Estimates for ideal, clean interfaces

compound & method & remark & work of separation [J/m²] \\
\hline
cubic Ge(110) grown on orthorhombic CaZrO3(001) & surrogate r²SCAN+rVV10 & - & 1.28 \\
tetragonal CuBS2(110) grown on orthorhombic InI(111) & surrogate r²SCAN+rVV10 & - & 0.27 \\
hexagonal MoP(10-10) grown on orthorhombic AuSn4(010) & surrogate r²SCAN+rVV10 & - & 1.47 \\
hexagonal Mg(0001) grown on hexagonal YbSi2(10-11) & surrogate r²SCAN+rVV10 & - & 1.27 \\
hexagonal Co(10-10) grown on cubic CsAu(110) & surrogate r²SCAN+rVV10 & this method failed a lab check: work of separation & 1.23 \\
P63/mmc Nd(0001) on Imm2 SrSi6N8(110) & surrogate r²SCAN+rVV10 & this method failed a lab check: work of separation & 2.66 \\
cubic LaB6(111) grown on hexagonal MoSe2(0001) & surrogate r²SCAN+rVV10 & this method failed a lab check: work of separation & 0.45 \\
P63/mmc BaAgSb(11-20) on R-3m RbLaS2(10-14) & surrogate r²SCAN+rVV10 & - & 0.57 \\
NiAl(110)–K2NiF4-type Sr2TiO4(001) interface & surrogate r²SCAN+rVV10 & this method failed a lab check: a work of adhesion's change between two substrates & 1.05 \\
orthorhombic Co2Si(101) grown on rhombohedral GaGeTe(0001) & surrogate r²SCAN+rVV10 & this method failed a lab check: work of separation & 1.17 \\
hexagonal Lu(10-11) grown on cubic MgO(100) & surrogate r²SCAN+rVV10 & this method failed a lab check: work of separation & 0.93 \\
orthorhombic ZrGe2(021) grown on cubic LaPd3(110) & surrogate r²SCAN+rVV10 & - & 2.91 \\